ML estimates for possibly hypothetical materials (not simulated directly):

Calculations on In-Sb-Ge glass (20 at.% Sb and 15 at.% Ge, balance In) with ML-r2SCAN (remark: a learned potential made the glass) yield an ε(0) of 29.

With ML-r2SCAN, we obtain for amorphous silicon aluminum strontium oxide (Si0.76Al0.15Sr0.09O1.835) (remark: a learned potential made the glass) an ε(0) of 5.1.

Calculations on amorphous silicon tungsten oxide (W/(Si+W) = 0.33) with ML-r2SCAN (remark: a learned potential made the glass) yield an ε(0) of 5.5.

With ML-r2SCAN, we obtain for amorphous Ge:H (47 at.% H, ρ = 1.706 g/cm³) (remark: a learned potential made the glass) an ε(0) of 12.

Calculations on amorphous Si84Co12B4 oxynitride with 44% N with ML-r2SCAN (remark: a learned potential made the glass) yield an ε(0) of 6.4.

With ML-r2SCAN, we obtain for amorphous Ga53La18Al15Ta14 oxide (remark: a learned potential made the glass) an ε(0) of 14.

With ML-r2SCAN, we obtain for amorphous Si61B39 oxynitride with 31% N (remark: a learned potential made the glass) an ε(0) of 4.6.

With ML-r2SCAN, we obtain for amorphous Ti73Mo27 oxynitride with 10% N (remark: a learned potential made the glass) an ε(0) of 28.

With ML-r2SCAN, we obtain for amorphous SiBAlON (21.4 at.% Si, 8.4 at.% B, 6.5 at.% Al, 60.5 at.% O and 3.2 at.% N) (remark: a learned potential made the glass) an ε(0) of 4.3.

With ML-r2SCAN, we obtain for amorphous tantalum scandium lanthanum oxide (Sc/(Ta+Sc+La) = 0.22, La/(Ta+Sc+La) = 0.2) (remark: a learned potential made the glass) an ε(0) of 20.

Calculations on amorphous Si76Cu24 oxide with ML-r2SCAN (remark: a learned potential made the glass) yield an ε(0) of 4.8.

Calculations on amorphous In61Sn29Ni10 oxide with ML-r2SCAN (remark: a learned potential made the glass) yield an ε(0) of 16.

Calculations on amorphous BAlScON (17.3 at.% B, 15 at.% Al, 13.2 at.% Sc, 27.3 at.% O and 27.3 at.% N) with ML-r2SCAN (remark: a learned potential made the glass) yield an ε(0) of 11.

With ML-r2SCAN, we obtain for amorphous Fe-N-C (27 at.% N and 11 at.% C, balance Fe, ρ = 2.334 g/cm³) (remark: a learned potential made the glass) an ε(0) of 14.

With ML-r2SCAN, we obtain for amorphous In41Zn31Sb28 oxide (remark: a learned potential made the glass) an ε(0) of 15.

Calculations on amorphous AlSiBON (38.5 at.% Al, 4 at.% Si, 2.2 at.% B, 27.6 at.% O and 27.6 at.% N) with ML-r2SCAN (remark: a learned potential made the glass) yield an ε(0) of 9.

With ML-r2SCAN, we obtain for amorphous SiTeON (34 at.% Si, 4.6 at.% Te, 29.4 at.% O and 31.9 at.% N) (remark: a learned potential made the glass) an ε(0) of 7.4.

Calculations on amorphous Zn-C-N (30 at.% C and 17 at.% N, balance Zn, ρ = 2.505 g/cm³) with ML-r2SCAN (remark: a learned potential made the glass) yield an ε(0) of 16.

With ML-r2SCAN, we obtain for amorphous Bi56C36Hf8 oxide (remark: a learned potential made the glass) an ε(0) of 21.

Calculations on amorphous Te-Ta (38 at.% Ta, balance Te) with ML-r2SCAN (remark: a learned potential made the glass) yield an ε(0) of 20.

Calculations on amorphous aluminum magnesium oxide (Mg/(Al+Mg) = 0.43) with ML-r2SCAN (remark: a learned potential made the glass) yield an ε(0) of 9.

With ML-r2SCAN, we obtain for amorphous silicon lanthanum zinc zirconium oxide (La/(Si+La+Zn+Zr) = 0.24, Zn/(Si+La+Zn+Zr) = 0.07, Zr/(Si+La+Zn+Zr) = 0.05) (remark: a learned potential made the glass) an ε(0) of 9.

Calculations on amorphous Si-S-As (30 at.% S and 27 at.% As, balance Si) with ML-r2SCAN (remark: a learned potential made the glass) yield an ε(0) of 9.

Calculations on amorphous zinc tin silicon hafnium oxide (Sn/(Zn+Sn+Si+Hf) = 0.23, Si/(Zn+Sn+Si+Hf) = 0.2, Hf/(Zn+Sn+Si+Hf) = 0.16) with ML-r2SCAN (remark: a learned potential made the glass) yield an ε(0) of 13.

With ML-r2SCAN, we obtain for amorphous Ti39Hf33Al28 oxide (remark: a learned potential made the glass) an ε(0) of 19.

Calculations on amorphous C78Y13Ta9 oxynitride with 36% N with ML-r2SCAN (remark: a learned potential made the glass) yield an ε(0) of 10.

With ML-r2SCAN, we obtain for amorphous HfAlON (31.2 at.% Hf, 10.4 at.% Al, 19.3 at.% O and 39.1 at.% N) (remark: a learned potential made the glass) an ε(0) of 22.

With ML-r2SCAN, we obtain for amorphous Ge-Si (28 at.% Si, balance Ge) (remark: a learned potential made the glass) an ε(0) of 19.

Calculations on amorphous Si65B32Fe3 oxide with ML-r2SCAN (remark: a learned potential made the glass) yield an ε(0) of 3.7.

With ML-r2SCAN, we obtain for amorphous Ti83W17 oxide (remark: a learned potential made the glass) an ε(0) of 26.

With ML-r2SCAN, we obtain for amorphous Te45Hf29La14Al12 oxide (remark: a learned potential made the glass) an ε(0) of 17.

Calculations on amorphous Sn71Hf22Zn7 oxide with ML-r2SCAN (remark: a learned potential made the glass) yield an ε(0) of 15.